Properties predicted by machine learning for materials that may not exist (not first-principles results).

1. KNbO3/BaTi0.25Ge0.75O3 heterostructure on a (001) BaSnO3 substrate: an ML model of a dielectric-dependent hybrid + spin-orbit coupling (remark: this method failed a lab check) hole barrier from the first layer into the second 0.04 eV
2. β-Al0.75In0.5Ga0.75O3/β-Al0.75In0.25GaO3 heterostructure on a (010) β-In0.25Ga1.75O3 substrate: an ML model of a dielectric-dependent hybrid + spin-orbit coupling (remark: this method failed a lab check) hole barrier from the first layer into the second -0.01 eV
3. β-(In0.125Ga0.875)2O3/β-Al0.25In0.25Ga1.5O3 heterostructure on a (−201) β-Al1.25In0.5Ga0.25O3 substrate: an ML model of a dielectric-dependent hybrid + spin-orbit coupling (remark: this method failed a lab check) hole barrier from the first layer into the second 0.00 eV
4. β-(Al0.25Ga0.75)2O3/β-Al0.5In0.25Ga1.25O3 heterostructure on a (−201) β-Al0.75Ga1.25O3 substrate: an ML model of a dielectric-dependent hybrid + spin-orbit coupling (remark: this method failed a lab check) hole barrier from the first layer into the second -0.24 eV
5. PbHfO3/KTa0.5Nb0.5O3 heterostructure on a (001) KTaO3 substrate: an ML model of a dielectric-dependent hybrid + spin-orbit coupling (remark: this method failed a lab check) hole barrier from the first layer into the second 0.81 eV
6. KNbO3/LaAl0.75Lu0.25O3 heterostructure on a (001) SrTiO3 substrate: an ML model of a dielectric-dependent hybrid + spin-orbit coupling (remark: this method failed a lab check) hole barrier from the first layer into the second -0.32 eV
7. β-In0.25Ga1.75O3/β-Al0.5In0.5GaO3 on β-Al0.5Ga1.5O3(010): an ML model of a dielectric-dependent hybrid + spin-orbit coupling (remark: this method failed a lab check) hole barrier from the first layer into the second -0.25 eV
8. BaSnO3/KTaO3 heterostructure on a (001) GdScO3 substrate: an ML model of a dielectric-dependent hybrid + spin-orbit coupling (remark: this method failed a lab check) hole barrier from the first layer into the second -0.31 eV
9. K0.5Na0.5NbO3/AgTaO3 heterostructure on a (001) KNbO3 substrate: an ML model of a dielectric-dependent hybrid + spin-orbit coupling (remark: this method failed a lab check) hole barrier from the first layer into the second -0.41 eV
10. β-(Al0.375Ga0.625)2O3/β-AlGaO3 heterostructure on a (010) β-AlIn0.25Ga0.75O3 substrate: an ML model of a dielectric-dependent hybrid + spin-orbit coupling (remark: this method failed a lab check) hole barrier from the first layer into the second 0.03 eV
11. β-(Al0.25Ga0.75)2O3/β-(Sc0.625Y0.375)2O3 heterostructure on a (010) β-Al0.5Ga1.5O3 substrate: an ML model of a dielectric-dependent hybrid + spin-orbit coupling (remark: this method failed a lab check) hole barrier from the first layer into the second -0.06 eV
12. K0.5Ag0.5TaO3/LaGa0.75Sc0.25O3 heterostructure on a (001) SrTiO3 substrate: an ML model of a dielectric-dependent hybrid + spin-orbit coupling (remark: this method failed a lab check) hole barrier from the first layer into the second 0.37 eV